Learned estimates of DFT results for materials that may not exist (not simulated directly)

crystal & functional & specific interface energy γ$_{i}$ [J m-2] \\
\hline
WB$_{2}$ in contact with BP (110) & ML-r2SCAN & 2.35 \\
PdSi on O-terminated diamond(111) & ML-r2SCAN & -4.21 \\
PdIn in contact with Si (110) & ML-r2SCAN & 0.62 \\
Ca$_{3}$Au in contact with 3C-SiC (100) & ML-r2SCAN & 1.38 \\
YRh in contact with Si (100) & ML-r2SCAN & -0.34 \\
Fe$_{3}$Sn in contact with InAlAs$_{2}$ (001) & ML-r2SCAN & 1.73 \\
PdBi$_{2}$ in contact with GaP (100) & ML-r2SCAN & 0.83 \\
ZrGe in contact with BP (110) & ML-r2SCAN & 1.16 \\
RhSi in contact with 4H-SiC (000$\bar{1}$) & ML-r2SCAN & 1.76 \\
Zn in contact with 3C-SiC (110) & ML-r2SCAN & 2.07 \\
ErZn$_{12}$ in contact with AlAs (001) & ML-r2SCAN & 0.73 \\
Ti$_{2}$Pd$_{3}$ in contact with InGaP$_{2}$ (110) & ML-r2SCAN & 0.12 \\
ScSn2 on Ga2AsSb(110) & ML-r2SCAN & 0.17 \\
TiRu in contact with c-BN (110) & ML-r2SCAN & 3.43 \\
Yb$_{3}$Ge$_{5}$ in contact with AlGaN$_{2}$ (0001) & ML-r2SCAN & 1.36 \\
NbRh$_{3}$ in contact with β-Ga$_{2}$O$_{3}$ (100) & ML-r2SCAN & 1.71 \\